Estimated by a model fitted to DFT

Calculations on CsS (011) (Immm) covered by Pd2B (110) (Pnnm) with ML-r2SCAN+rVV10 (remark: this method failed a lab check: work of separation) yield a separation work of 0.7 J m-2.

Calculations on I4/mmm Y2BiO2(001) on Fm-3m CaO(100) with ML-r2SCAN+rVV10 (remark: this method failed a lab check: work of separation) yield a separation work of 0.5 J m-2.

Calculations on Bi3Se4 (0001) (R-3m) covered by ThGe (100) (Fm-3m) with ML-r2SCAN+rVV10 yield a separation work of 1.1 J m-2.

With ML-r2SCAN+rVV10, we obtain for RuAl (100) (Pm-3m) covered by NbIr3 (111) (Pm-3m) a separation work of 5.2 J m-2.

Calculations on MgCN2 (01-12) (R-3m) covered by ZrNi3 (10-10) (P6_3/mmc) with ML-r2SCAN+rVV10 (remark: this method failed a lab check: work of separation) yield a separation work of 1.2 J m-2.

With ML-r2SCAN+rVV10, we obtain for BaTiO3 (110) (P4mm) covered by Mo3Ge (110) (Pm-3n) (remark: this method failed a lab check: work of separation) a separation work of 2.1 J m-2.

Calculations on NbIr (100) (P4/mmm) covered by HfTe5 (010) (Cmcm) with ML-r2SCAN+rVV10 yield a separation work of 2 J m-2.

Calculations on Al(001) on W2B(101) (CuAl2 structure) with ML-r2SCAN+rVV10 (remark: this method has passed no lab check, and failed one on pairs that react) yield an ideal work of separation (W_sep) of 4.2 J m-2.